Machine-learning estimates for real and hypothetical materials:

ML-DFT (r2SCAN) gives Ni3Sc2Ge5 (No. 72) a magnetic moment of 0.000 μB/atom.
ML-vdW-DF3-opt2 predicts that PbTlSe2 (No. 59) has a magnetic moment of 0.000 μB/atom.